Machine-learning estimates for real and hypothetical materials (not calculations)

We ran ML-r2SCAN meta-GGA on Ac2Ag2O2TeS in No. 99 and found that its electron effective mass m* is 0.3 mₑ.
When Cr2CoPb4F16 in P21/c is calculated with ML-r2SCAN+U, the electron effective mass m* is 10 mₑ.
When RuAsTe in No. 4 is calculated with ML-r2SCAN meta-GGA, the electron effective mass m* is 1.7 mₑ.
When C14H12BBrN2O2 in No. 12 is calculated with ML-r2SCAN+rVV10, the electron effective mass m* is 5 mₑ.
We ran ML-r2SCAN+rVV10 on Sr2LaAl11O20 in No. 8 and found that its electron effective mass m* is 0.5 mₑ.
When RbNiF3 in No. 194 is calculated with ML-r2SCAN+U, the electron effective mass m* is 14 mₑ.
We ran ML-HSE06 with spin-orbit coupling where it matters, over all directions on ZrMo2O8 in No. 31 and found that its electron effective mass m* is 1.0 mₑ.
When Ba2Mg5Al7InO19 in P63/mmc is calculated with ML-r2SCAN meta-GGA, the electron effective mass m* is 0.5 mₑ.
We ran ML-r2SCAN+rVV10 on C14H15NO2S2 in No. 4 and found that its electron effective mass m* is 7 mₑ.
We ran ML-r2SCAN meta-GGA on Rb4Na2Si6O15 in No. 15 and found that its electron effective mass m* is 0.5 mₑ.
When Na2InAlSe4 in No. 121 is calculated with ML-r2SCAN meta-GGA, the electron effective mass m* is 0.3 mₑ.
When Si3As2S3 in No. 5 is calculated with ML-r2SCAN+rVV10, the electron effective mass m* is 0.5 mₑ.
We ran ML-r2SCAN+U on MgBeTi2V2O8 in No. 20 and found that its electron effective mass m* is 5 mₑ.
When MgTl4HgC4O12 in No. 72 is calculated with ML-r2SCAN+rVV10, the electron effective mass m* is 0.9 mₑ.
When Zn2MnWO6 in I41 is calculated with ML-r2SCAN+U, the electron effective mass m* is 2.0 mₑ.
We ran ML-r2SCAN+rVV10 on Ba11H9ClN4OSe2 in P-1 and found that its electron effective mass m* is 1.5 mₑ.